Estimates from a network trained on simulations for known or invented materials (not first-principles results):

Crystal	Functional	Remark	Interfacial work of separation [J/m^2]
MgS(100) covered by Re(0001)	ML-r2SCAN+rVV10	this method failed a lab check	1.3
hexagonal Co(0001) covered by Na2PtO2(011)	ML-r2SCAN+rVV10	this method failed a lab check	1.0
LaCuO2(11-20) covered by HfGeO4(112), lattice match 2	ML-r2SCAN+rVV10	this method failed a lab check	1.6
ZnIn2Se4(100) covered by Hf3Si2(100)	ML-r2SCAN+rVV10	this method failed a lab check	2.3
Cu2ZnGeTe4(001) covered by Mo(100)	ML-r2SCAN+rVV10	this method failed a lab check	3.1
I4/mmm Mn2Au(110) on P6/mmm ZrB2(10-11)	ML-r2SCAN+rVV10	this method failed a lab check	3.1
I41/a CaZnF4(112) on P63mc GaN(10-10)	ML-r2SCAN+rVV10	this method failed a lab check	1.6
Pmmn RuB2(001) on R3m MoS2(0001)	ML-r2SCAN+rVV10	this method failed a lab check	1.3
ScNbO4(010) covered by NbAs(001)	ML-r2SCAN+rVV10	this method failed a lab check	2.3
AlInN2(100) [wurtzite (11-20)] covered by AlF3(01-12)	ML-r2SCAN+rVV10	this method failed a lab check	1.3
CuAu3(111) covered by cubic PbTiO3(110)	ML-r2SCAN+rVV10	this method failed a lab check	1.1
PbSe(110) covered by PtSn(10-10)	ML-r2SCAN+rVV10	this method failed a lab check	0.8
GaP(111)A covered by ScNbO4(110), lattice match 2	ML-r2SCAN+rVV10	this method failed a lab check	1.0
RuAl(100) covered by TbNiSb(110)	ML-r2SCAN+rVV10	this method failed a lab check	3.9
SrSe(100) covered by Sc2C(0001)	ML-r2SCAN+rVV10	this method failed a lab check	0.9
R32 Ni3S2(01-12) on P63/mmc Nb4AlC3(0001)	ML-r2SCAN+rVV10	this method failed a lab check	3.7
NaTlO2(10-11) covered by Ag(111)	ML-r2SCAN+rVV10	this method failed a lab check	1.0
Cr3Si(110) covered by HfW2(110)	ML-r2SCAN+rVV10	this method failed a lab check	6.0
Cu2ZnSnS4(100) covered by TiC(100)	ML-r2SCAN+rVV10	this method failed a lab check	0.9
rhombohedral Al2O3(0001) covered by NaTmS2(0001), lattice match 3	ML-r2SCAN+rVV10	this method failed a lab check	1.1
MgS(100) covered by SrZnF4(001), lattice match 2	ML-r2SCAN+rVV10	this method failed a lab check	1.1
AlInN2(100) [wurtzite (11-20)] covered by Ir(100)	ML-r2SCAN+rVV10	this method failed a lab check	3.2
Cu2SiS3(010) covered by ZnSe(110)	ML-r2SCAN+rVV10	this method failed a lab check	0.7
RbAlF4(100) covered by MgO(100), lattice match 2	ML-r2SCAN+rVV10	this method failed a lab check	0.4